About these data: all values are estimated by a machine-learned model of the named method and are neither calculated nor measured. Some random noise has been added.

The value we adopt for the surrogate HSE06 total complex binding energy (summed formation energies of the neutral constituents minus that of the neutral cluster) of a complex of one vacancy and one As and three Te on adjoining lattice sites in silicon is about 10.13 eV.
Next is F substituting for Ge immediately neighbouring an interstitial S atom in Ge (Fd-3m) (remark: all defects neutral), where surrogate HSE06 puts the pairwise binding energy at 2.49 eV.
The table lists the surrogate HSE06 trap binding energy (last interstitial only, all species neutral, positive if trapped) for the W_i defect added to the vacancy-dopant cluster AsV in silicon as 3.0 eV.
Applied to an interstitial Cr atom and Cd occupying one Ge site in adjacent positions in the SiGe, ordered as zinc blende (the real alloy is random) lattice, surrogate HSE06 gives the binding energy (separated minus paired, all defects neutral) as 2.0 eV.
The table lists the surrogate HSE06 pair dissociation energy (energy needed to split the neutral pair into isolated neutral defects) for the nearest-neighbour pair of an interstitial H atom and Ba on the Ge sublattice in Ge as 2.5 eV.
